Machine-learned estimates follow: all values approximate what the named method would give, and none is a calculation or measurement. Some random noise has been added.

In this work, the work of separation for In(101) in contact with LiF(110) across an interface containing 3/4 ML of nitrogen (remark: this method failed a lab check: a work of adhesion's change between two substrates) at the estimated r2SCAN+rVV10 level is 0.91 J/m².
Entry for Br on S's site next to interstitial Li in 2H-MoS2 (P63/mmc): estimated HSE06 binding energy E$_{b}$ (energy cost of separating the pair) for neutral pair from neutral constituents = 0.2 eV.
In the case of the TiN(001)/corundum-type Al2O3(0001) interface with oxygen at a dose of 9.2e14 cm^-2 (remark: not checked against measurements), the relaxed work of separation (impurity left on the energetically preferred surface) from estimated r2SCAN is about 1.06 J/m².
Estimated r2SCAN puts the segregation energy (energy change on moving the dopant from inside the semiconductor to its most stable interface site) for one copper atom in an interstitial position located at the Si(111)/PdTe (relaxed from COD 1538227) boundary (remark: an idealized interface) at -1.49 eV.
Method: estimated HSE06; property: binding energy (positive if they attract) (between neutral defects); structure: the tantalum-antimony pair (Ta_i–Sb_O) in cassiterite (SnO2); value: 0.25 eV.
System: indium on the Si sublattice at the interface between BaGe and Si(001) (remark: an idealized interface); functional: estimated r2SCAN; minimum segregation energy (interface minus semiconductor interior, at the most favourable site): -1.5 eV.
Estimated HSE06 puts the binding energy (positive if they attract) (between neutral defects) for the (Hf_Si–Ba_Si) defect complex in alpha-quartz SiO2 at -0.1 eV.
Checked the estimated HSE06 E_bind (neutral defects, energy released on pairing) for a vacancy of O next to interstitial vanadium in tetragonal SrTiO3 (I4/mcm) and got 1.2 eV.
For C on S's site next to Y on Mo's site in 2H-MoS2 (P63/mmc), the complex binding energy (isolated defects minus complex) for neutral pair from neutral constituents expected from estimated HSE06 is 0.3 eV.
Q: What is the estimated HSE06 pairing energy (positive if bound) for neutral defects for a defect pair of a Ru-on-Ce substitution and interstitial Mn in fluorite CeO2? A: about 3.9 eV.
Here the E_bind (neutral pair from neutral constituents, isolated defects minus complex) for the Niᵢ–Hᵢ complex in calcium fluoride (Fm3̄m) is given by estimated HSE06 as 1.10 eV.
Based on estimated r2SCAN, the minimum segregation energy (interface minus semiconductor interior, at the most favourable site) for a single chlorine interstitial located at the Si(001)/YGa6 boundary (remark: an idealized interface) is estimated at about -2.19 eV.
For the pair binding energy (neutral defects, isolated defects minus complex) for a complex of Si-site In and Si-site As in zinc-blende SiGe (ordered alloy phase), the estimated HSE06 value is about 1.42 eV.
For the Mg_Si substitutional defect at the boundary between Si(001) and a film of W (bcc) (remark: an idealized interface), the estimated r2SCAN solute segregation energy (energy with the dopant at its preferred interface site less that with it in the semiconductor) is -2.40 eV.
